Estimates from a network trained on simulations (not simulated directly)

According to ML-r²SCAN, AsO$_{8}$PPd$_{4}$ in P-1 has a shear wave velocity of 2.41 km/s.
According to ML-r²SCAN, CoFe$_{4}$NiO$_{8}$ in R3m has a θ$_{CW}$ of -671 K.